Compound	Space group	Case	Method	Remark	Result
ScRu2P2	I4/mmm	-	ML-r²SCAN, quasi-harmonic to first order	-	r2SCAN-calculated average linear thermal expansivity at T = 300 K 8.3 ppm/°C
cubic Zn3MgTe4	P-43m, no. 215	-	ML-r2SCAN	-	direction-averaged phonon thermal conductivity of the isotopically pure crystal at 300 K from the Boltzmann transport equation with r2SCAN 13.1 W/(m·K)
ScThP3	Cmcm	(101) surface	ML-r2SCAN	-	WF 4.14 eV
cubic ThC (thorium monocarbide)	Fm-3m, no. 225	-	ML-r2SCAN	-	shear modulus G 76 GPa
cubic RuSi(100) covered by monoclinic ScNbO4(010)	-	-	ML-r²SCAN+rVV10	this method failed a lab check	W_sep 1.40 J m⁻²
orthorhombic BaBi2Ta2O9 (barium bismuth tantalate)	Cmc21, no. 36	La atom occupying a Ba lattice site	ML-HSE06	further charges may be stable	(0/+1) level relative to the valence band maximum 3.75 eV
glassy Si10Sb25Se65	-	-	an ML model of a learned potential	-	mass density 4.54 g cm⁻³
glassy Ga76Ge6Te18	-	-	ML-r²SCAN+rVV10	a learned potential made the glass	mass density 5.53 g cm⁻³
Cd3Ir on amorphous ZrO2	-	-	ML-r2SCAN	a learned potential made the glass; this method failed a lab check	EWF 3.87 eV
CaAu5Pb2	P4/mmm	(211) surface	ML-PBEsol	-	surface energy 0.57 J m⁻²
crystalline ScBa on amorphous ZrO2	-	-	ML-r2SCAN	a learned potential made the glass	work of adhesion W_ad for rigid separation 3.70 J m⁻²
glassy Ge36Te33S31	-	-	ML-r²SCAN+rVV10	a learned potential made the glass	mass density 4.33 g cm⁻³
RhSi in contact with O-terminated diamond(111)	-	-	ML-r²SCAN with HSE06 band edges	this method failed a lab check	n-SBH 3.01 eV
monoclinic CaSeO4 (calcium selenate)	P21/c, no. 14	(011) slab	ML-r2SCAN	-	valence band maximum below the vacuum level 8.03 eV
monoclinic Lu5GaS9	C2, no. 5	-	ML-r²SCANh	-	heat of formation -2.09 eV/atom
glassy 48.7ZrO2·32.1SiO2·15.5HfO2·3.6Al2O3	-	-	ML-r²SCAN+rVV10	a learned potential made the glass	mass density 4.91 g cm⁻³